Properties predicted by machine learning for possibly hypothetical materials (not first-principles results):

- stack with a mixed oxide of vanadium (75%) and gadolinium (25%) between amorphous SiO2 and amorphous HfO2: ML-DFT (r2SCAN) (remark: a learned potential made the glass; this method failed a lab check; the HfO2 is largely crystalline) ΔVth -0.240 V